# Properties predicted by machine learning

When CaSe(100) [Fm-3m] on a NdSb(100) [Fm-3m] substrate is calculated with ML-r2SCAN+rVV10 (remark: this method failed a lab check), the work of separation is 0.73 J/m².

We ran ML-r2SCAN+rVV10 on TaS2(0001) [P63/mmc] on a TaAs2(10-1) [C2/m] substrate, fit 4 (remark: this method failed a lab check) and found that its work of separation is 0.40 J/m².